Provenance: each value below was estimated by a machine-learned model emulating the named method, and none was calculated or measured. Some random noise has been added.

Going by surrogate r2SCAN, the segregation energy (best interface site versus semiconductor bulk, negative values favour pile-up) for interstitial W at an interface site in the amorphous Al0.7Ca0.3O1.35/SiGe3(001) stack (remark: an idealized interface; a learned potential made the glass) should be -1.0 eV.
Applied to an extra Ag atom between lattice sites added to a dopant-vacancy complex of composition Bi4V in Ge (remark: all defects neutral), surrogate HSE06 gives the interstitial trapping energy as about 0.95 eV.
Applied to an interstitial Pt atom in the interfacial region of ScAl3 (Cu3Au type)/Si(110) (remark: an idealized interface), surrogate r2SCAN gives the interfacial segregation energy as -2.7 eV.
In the case of Cr(110) in contact with rock salt-type TaN(001) across an interface containing a sheet density of 3.5e14 O atoms per cm² (remark: this method has passed no lab check, and failed one on pairs that react), the work of separation from surrogate r2SCAN+rVV10 is 2.7 J/m2.
Surrogate r2SCAN | Ag(111) in contact with ZrN(001) (rock salt structure) across an interface containing N at a dose of 1.1e15 cm^-2 (remark: not checked against measurements) | separation energy per unit area (after relaxation, impurity kept on the side that minimizes the energy) | about 0.2 J/m2
For the nearest-neighbour pair of interstitial Zn and As on the Cd sublattice in CdTe (F-43m), we find the surrogate HSE06 neutral binding energy (referenced to the two isolated neutral defects, positive if pairing is favoured) to be 1.4 eV.
Density functional theory with surrogate HSE06 puts the neutral complex binding energy for an empty O lattice site and W at a site normally held by Si in adjacent positions in the Si2N2O lattice at 3.21 eV.
For interstitial Al at the plane of contact between NbGe2 and Si(001) (remark: an idealized interface), the dopant segregation energy (positive if the dopant prefers the semiconductor interior to every interface site) at the surrogate r2SCAN level of theory is about -2.1 eV.
